Within ML-RPBE, a (011) slab of orthorhombic CaTaFe₄ in Imm2 is found to have an adsorption energy of atomic oxygen at the GGA-RPBE level of -1.98 eV.

Within ML-HSE06 on a learned potential's paths, Pr migration by the vacancy mechanism in PrHo3S6 in P21/m (charge: 1, path: the easiest) is found to have an Em of 1.62 eV.

Within ML-r2SCAN+U, hexagonal BaLaF₅ in P6₃/mmc is found to have a mh* of 4.2 m_0.

Within ML-r2SCAN, tetragonal NbCrPd₆ in P4/mmm is found to have a bulk elastic modulus of 187 GPa.

Within ML-r2SCAN+rVV10, WSi₂ (110)/BiOI monolayer is found to have a Wad (unrelaxed) of 0.60 J/m2.

Within an ML model of the study of adsorption in HSE06 (starting from r2SCAN's structures), a (010) slab of monoclinic CdSb₂O₆ in C2/m is found to have a NH₃ adsorption energy (HSE06) of -1.34 eV.

monoclinic InAg₈B₇Se₄S₁₂ in C2 was studied in ML-r2SCAN, where its CBM effective mass equals 0.38 m_0.

Within ML-r2SCAN, a (001) slab of monoclinic Ba₂MnSbSe₅ in P2₁ is found to have a specific surface energy of 0.32 J/m2.

NbB (111) with a Re (0001) overlayer was studied in ML-r2SCAN+rVV10 (remark: this method failed a lab check), where its work of separation equals 5.08 J/m2.

Within ML-RPBE, a (211) slab of cubic ZrRh₃B in Pm3̄m is found to have a workfunction of 4.06 eV.

NiSi₂ (111) with a NiGe (001) overlayer was studied in ML-r2SCAN+rVV10 (remark: this method failed a lab check), where its work of separation equals 2.21 J/m2.

triclinic Ba₄Zn₆As₅O₂₅ in P1̄ was studied in ML-HSE06, where its predicted bandgap equals 1.29 eV.

Within ML-r2SCAN, Zn5Cu in P-6m2 is found to have a shear modulus G of 53 GPa.

Within ML-r2SCAN, amorphous Mg₀.₃₅Al₀.₂₉Si₀.₁₉Sc₀.₁₇Ox (remark: a learned potential made the glass) is found to have a predicted Eg including tail states of 4.16 eV.

an In₀.₈₁₂₅Ga₀.₁₈₇₅As₀.₉₃₇₅Sb₀.₀₆₂₅/Zn₀.₃₇₅Cd₀.₆₂₅S heterostructure on AlAs(001) was studied in ML-HSE06+SOC (remark: this method failed a lab check), where its valence-band edge of In₀.₈₁₂₅Ga₀.₁₈₇₅As₀.₉₃₇₅Sb₀.₀₆₂₅ above that of Zn₀.₃₇₅Cd₀.₆₂₅S equals 1.76 eV.

Within ML-r2SCAN, orthorhombic RhInSe₃ in Pnma (absolute temperature 300 K) is found to have a lattice thermal conductivity without isotope scattering of 6.2 W m-1 K-1.